Every entry in this file is a machine-learned estimate of what the listed functional would return, not a calculated or measured result. Some random noise has been added.

The E$_{bind}$ (> 0 is attractive) for neutral pair from neutral constituents obtained with ML-predicted HSE06 for a complex of an arsenic dopant on an oxygen site and a tungsten interstitial in wurtzite BeO (P6$_3$mc) is about 6.7 eV.
The ML-predicted HSE06 functional places the complex binding energy for neutral pair from neutral constituents (positive if bound) for the O–Ru complex (O_P–Ru_i) in zinc-blende gallium phosphide (F-43m, cubic) at 1.1 eV.
For the binding energy (separated minus paired, all defects neutral) of the tin-on-W substitution adjacent to the gold-on-W substitution in 1L-WSe₂, ML-predicted HSE06 yields 1.46 eV.
For the binding energy (neutral defects, positive means attraction) for interstitial Hf next to interstitial Zr in beta-Si3N4 (P63/m), the ML-predicted HSE06 value is 1.1 eV.
In this work, the binding energy (positive if they attract) (between neutral defects) for C on Ga's site next to Sb on As's site in zinc-blende GaAs (F-43m) at the ML-predicted HSE06 level is 0.7 eV.
The ML-predicted HSE06 data give the E_bind for neutral defects (isolated defects minus complex) for Zn on W's site next to interstitial C in 2H-WS2 (P63/mmc) as about 2.02 eV.
If ML-predicted HSE06 is used for a single silver atom replacing W with the Sb_S substitutional defect as its nearest neighbour in 1L-WS₂, the resulting neutral-state binding energy is 1.1 eV.
For the binding energy for neutral defects (> 0 is attractive) for an Ag–W defect pair (Agᵢ–Wᵢ) in cubic scandium oxide (No. 206), the ML-predicted HSE06 value is 0.02 eV.
Note on a vacancy on the As sublattice neighboring a Cl-for-As substitution in zinc-blende boron arsenide: E_bind (energy released on pairing) for neutral defects with ML-predicted HSE06 is 1.4 eV.
Entry for a pair made of substitutional scandium on the gallium site and niobium at an interstitial site (Sc$_{\mathrm{Ga}}$–Nb$_{\mathrm{i}}$) in zinc-blende gallium(III) antimonide (F-43m): ML-predicted HSE06 pairing energy for neutral defects (positive = bound) = about 1.1 eV.
ML-predicted HSE06 | a F–P defect pair (F_i–P_As) in B3 AlAs | pair binding energy for neutral defects (positive = bound) | 0.9 eV
If you need the binding energy (positive if they attract) (between neutral defects) for the hafnium-chlorine pair (Hf_i–Cl_i) in alpha-Al2O3 (#167), ML-predicted HSE06 gives about 7.18 eV.
The entry for the Co_{i}–Au_{i} pair in m-hafnium dioxide records the ML-predicted HSE06 pair binding energy (positive if bound) for neutral pair from neutral constituents as 2.43 eV.
Evaluating the binding energy (positive if they attract) (between neutral defects) for the vacancy-Mo pair (V_O–Mo_Y) in cubic Y2O3 with ML-predicted HSE06 gives about 0.7 eV.
If ML-predicted HSE06 is used for a pair made of Mg-site Ni and the Mg vacancy in B1 MgO, the resulting complex binding energy (energy released on pairing) for neutral defects is about 3.69 eV.
Going by ML-predicted HSE06, the pairing energy for neutral defects (positive if bound) for Ni on Cu's site next to interstitial Zn in Cu2O (Pn-3m) should be 1.3 eV.
